Estimates, from a fitted model

Table. ML-estimated formation enthalpy [eV per atom].
LuTa3 [Pm-3m, #221]: 0.05
ZrV3: -0.06
Rb6Co2O5: -1.4
AuAs2: -0.02
SrLa2O4: -3.5
Nd3Eu2Cd4As7: -1.0
Ba4La2Se3O13: -2.6
OsI2O: -0.47
Fe3NbO4O3: -2.0
PrSiBO5: -3.3
TaAl4: -0.25
Rb2MoBr6: -1.3
NiO2: -0.77
NiTaCl7: -1.3
Ni4Cl3: -0.57
Ca2MgGe2O7: -2.7
K4CaP6O18: -2.7
SrCe0.93Y0.07O2.975: -3.5
Al3Au: -0.31
TiH4: -0.17
LaFe4Bi8: -0.08
dititanium oxide [P-31m, #162]: -2.0
LaAl0.12Ni4.88: -0.27
MgH8Br2O4: -1.3